| Crystal | Functional | Remark | Formation energy per atom [eV/atom] |
|---|---|---|---|
| a-In0.45Ge0.39Te0.12Se0.04 | ML-r²SCAN+rVV10 | a learned potential made the glass | -0.1 |
| amorphous Ti53Al47 | ML-r²SCAN | a learned potential made the glass | -0.2 |
| a-Ge0.31As0.23Se0.46 | ML-r²SCAN+rVV10 | a learned potential made the glass | -0.1 |
| a-Ge0.14As0.86 | ML-r²SCAN+rVV10 | a learned potential made the glass | 0.1 |
| amorphous Y39Si33Fe28 oxide | ML-r²SCAN+rVV10 | a learned potential made the glass | -3.2 |
| a-Ga0.3Ge0.17S0.53 | ML-r²SCAN+rVV10 | a learned potential made the glass | -0.5 |
| a-Hf0.64Se0.36 | ML-r²SCAN+rVV10 | a learned potential made the glass | -0.9 |
| a-Zr0.49La0.17Cu0.08N0.26 | ML-r²SCAN | a learned potential made the glass | -0.8 |
| a-Ti0.2B0.13N0.23H0.44 (1.845 g/cm3) | ML-r²SCAN+rVV10 | a learned potential made the glass | -0.8 |
| a-Mo–H (80 at.% Mo and 20 at.% H, 1.867 g/cm3) | ML-r²SCAN+rVV10 | a learned potential made the glass | 0.4 |
| amorphous Fe64Ta19Co9La8 | ML-r²SCAN | a learned potential made the glass | 0.2 |
| amorphous In78P22 oxynitride with 13% N | ML-r²SCAN+rVV10 | a learned potential made the glass | -1.8 |
| a-ZrHfMgSrOxNy (Zr:Hf:Mg:Sr = 41:25:19:15, O:N = 56:44) | ML-r²SCAN+rVV10 | a learned potential made the glass | -2.6 |
| a-Hf0.49W0.27Ge0.15Nb0.09O2.315 | ML-r²SCAN+rVV10 | a learned potential made the glass | -2.9 |
| a-Te0.82Ta0.18O2.09 | ML-r²SCAN+rVV10 | a learned potential made the glass | -1.5 |
| a-In0.61Ga0.35Zn0.04O1.48 | ML-r²SCAN+rVV10 | a learned potential made the glass | -1.8 |
| amorphous Si78B22 oxynitride with 50% N | ML-r²SCAN+rVV10 | a learned potential made the glass | -1.8 |
| amorphous B51H27N18Zn4 at 2.215 g/cm³ | ML-r²SCAN+rVV10 | a learned potential made the glass | -0.3 |
| a-Si-H-N (16 at.% H and 7 at.% N, balance Si, 2.330 g/cm3) | ML-r²SCAN+rVV10 | a learned potential made the glass | 0.1 |
| a-Hf0.81La0.14Si0.05O1.93 | ML-r²SCAN+rVV10 | a learned potential made the glass | -3.7 |
| amorphous Sn86Ni14 oxynitride with 47% N | ML-r²SCAN+rVV10 | a learned potential made the glass | -0.9 |
| a-La0.48Hf0.2Ti0.18Zr0.14O1.76 | ML-r²SCAN+rVV10 | a learned potential made the glass | -3.7 |
| amorphous B50H50 at 2.618 g/cm³ | ML-r²SCAN+rVV10 | a learned potential made the glass | 0.2 |
| amorphous Ti0.56Cu0.25B0.19 alloy | ML-r²SCAN | a learned potential made the glass | -0.2 |